Calculated results with some random noise added

zinc-blende SiC, (N<sub>C</sub>–V<sub>C</sub>) defect complex | approximate HSE | binding energy (positive if they attract) (N_C(+1) + v_C(0) + e⁻ → N_C–v_C(0)): 0.4 eV
wurtzite AlN, (Be<sub>Al</sub>–C<sub>N</sub>) defect complex | approximate HSE | binding energy (positive if they attract) (between neutral defects): 0.82 eV
HfO2 [Pca21], N on O's site next to N on O's site | approximate HSE | binding energy (positive if they attract) (N_O(0) + N_O(+1) → N_O–N_O(+1)): 2.29 eV
α-Al2O3 [R-3c], Ge on Al's site next to Mg on Al's site | approximate HSE | binding energy (positive if they attract) (Fermi level at the valence band's top): 0.3 eV
wurtzite GaN [P6<sub>3</sub>mc, hexagonal], (Li<sub>Ga</sub>–V<sub>N</sub>) defect complex | approximate HSE | binding energy (positive if they attract) (Li_Ga(0) + v_N(+1) → Li_Ga–v_N(+1)): 2.6 eV
diamond cubic Si, (B<sub>Si</sub>–Ga<sub>Si</sub>) defect complex | approximate HSE | binding energy (positive if they attract) (B_Si(-1) + Ga_Si(-1) + h⁺ → B_Si–Ga_Si(-1)): 0.2 eV
diamond (C), (N<sub>C</sub>–N<sub>C</sub>) defect complex | approximate HSE | binding energy (positive if they attract) (N_C(0) + N_C(+1) → N_C–N_C(+1)): 1.19 eV
bixbyite In2O3 [Ia-3], Si on In's site next to Si on In's site | approximate HSE | binding energy (positive if they attract) (between neutral defects): 0.89 eV
monoclinic Ga<sub>2</sub>O<sub>3</sub>, (S<sub>O</sub>–Ti<sub>Ga</sub>) defect complex | approximate HSE | binding energy (positive if they attract) (Fermi level at mid-gap): -0.19 eV
quartz (SiO<sub>2</sub>) [P3<sub>2</sub>21, trigonal], (P<sub>Si</sub>–O<sub>i</sub>) defect complex | approximate HSE | binding energy (positive if they attract) (P_Si(+1) + O_i(0) → P_Si–O_i(+1)): -0.19 eV
zinc-blende InP, (C<sub>P</sub>–P<sub>In</sub>) defect complex | approximate HSE | binding energy (positive if they attract) (between neutral defects): 1.87 eV
zinc-blende GaAs, (Mg<sub>Ga</sub>–Te<sub>As</sub>) defect complex | approximate HSE | binding energy (positive if they attract) (Mg_Ga(-1) + Te_As(+1) → Mg_Ga–Te_As(0)): 0.55 eV